Approximate values from a learned model for materials that may not exist (not simulated directly).

1. Sr2Co8CuPd2 intermetallic [P-4m2, tetragonal]: ML-DFT-r2SCAN ρ(300 K) 17 micro-ohm cm
2. Mn3Ni6Ga2 [Im-3m]: ML-DFT-r2SCAN ρ(300 K) 16 micro-ohm cm
3. ScRhGe [P-62m]: ML-PBEsol + spin-orbit coupling ρ(300 K) 41 micro-ohm cm
4. titanium vanadium carbide TiVC2 [R-3m, rhombohedral]: ML-DFT-PBEsol ρ(300 K) 24 micro-ohm cm